Rough figures, taken from calculations and perturbed at random

* monoclinic HfO₂, diffusion of hafnium-site zirconium via hafnium vacancies, q = -4: approximate r2SCAN meta-GGA E_m along [0 0 1] 3.01 eV
* α-GaN, Ca(Ga)-Gaᵢ associate: approximate HSE06 hybrid DFT (2+/0) CTL above the VBM 2.54 eV
* 4H-SiC in P63mc, B on Si's site next to interstitial C: approximate HSE06 hybrid DFT pairing energy for neutral pair from neutral constituents (positive = bound) 4.81 eV
* InGaZnO4 in P2/m, Ga on Zn's site next to a vacancy of In, an ordered alloy: approximate HSE06 hybrid DFT (remark: the host may rearrange around Ga_Zn–v_In(+1); Ga_Zn–v_In can rearrange into a lower defect) (1+/1−) CTL above the VBM 1.11 eV
* zinc-blende SiGe in F-43m, P on Ge's site next to a vacancy of Ge, an ordered alloy: approximate HSE06 hybrid DFT (remark: P_Ge–v_Ge(0) can rearrange into a lower defect; P_Ge–v_Ge can rearrange into a lower defect; v_Ge(-1) can rearrange into a lower defect) pairing energy for P(Ge)• + V(Ge)′ ⇌ (P(Ge)–V(Ge))× (positive = bound) 0.31 eV
* garnet Y₃Al₅O₁₂, cobalt interstitial migration, q = +3, unpaired electrons: 4: approximate HSE06 hybrid DFT three-dimensional migration energy 0.73 eV
* ordered Hf₀.₅Zr₀.₅O₂ in Pc, no. 7, Si(Hf)-Si(Hf) associate, ordered alloy structure: approximate HSE06 hybrid DFT pairing energy for neutral pair from neutral constituents (positive = bound) 0.77 eV
* β-Ga₂O₃, S(O)-Hᵢ associate: approximate HSE06 hybrid DFT (remark: at or just beyond a band edge in HSE06) (1+/1−) CTL above the VBM 4.58 eV
* cubic Sc₂O₃ in Ia3̄, no. 206, Si(Sc)-V(O) associate: approximate HSE06 hybrid DFT pairing energy for Si(Sc)• + V(O)× ⇌ (Si(Sc)–V(O))• (positive = bound) 0.29 eV
* Si-I, Ge(Si)-Crᵢ associate: approximate HSE06 hybrid DFT pairing energy for Ge(Si)× + Crᵢ• ⇌ (Ge(Si)–Crᵢ)• (positive = bound) 0.13 eV
* 2H-WSe₂, N(Se)-V(Se) associate: approximate HSE06 hybrid DFT pairing energy for N(Se)× + V(Se)× ⇌ (N(Se)–V(Se))× (positive = bound) 0.76 eV
* alpha-Al2O3 in R-3c, La on Al's site next to interstitial Cu: approximate HSE06 hybrid DFT (remark: La_Al–Cu_i(+2) is lower with its parts further apart) (3+/2+) CTL above the VBM 0.54 eV
* monoclinic ZrO₂ in P2₁/c, no. 14, Mg(Zr)-Hᵢ associate: approximate HSE06 hybrid DFT (remark: the host may rearrange around Mg_Zr–H_i(+1)) (1+/1−) CTL below the CBM 4.31 eV
* BN in F-43m, C on N's site next to O on N's site: approximate HSE06 hybrid DFT (remark: at or just beyond a band edge in HSE06) (0/2−) CTL above the VBM 5.54 eV
* β-Si₃N₄, Ge(Si)-Mg(Si) associate: approximate HSE06 hybrid DFT (remark: Ge_Si–Mg_Si(-4) has rearranged away from the named sites; some electrons of Ge_Si–Mg_Si(-4) may be the host's own; Ge_Si–Mg_Si(-4) may not be converged) pairing energy for Fermi level at the conduction band minimum (positive = bound) -1.17 eV
* zircon (ZrSiO₄), P(Si)-Y(Zr) associate: approximate HSE06 hybrid DFT pairing energy for Fermi level in the middle of the gap (positive = bound) 0.37 eV